# A fitted model's guesses for real and hypothetical materials (not simulated directly)

ML-r2SCAN predicts that La2TbTiO6(101) (P1, no. 1) (remark: 4f levels left out) has an ionization energy of 2.55 eV.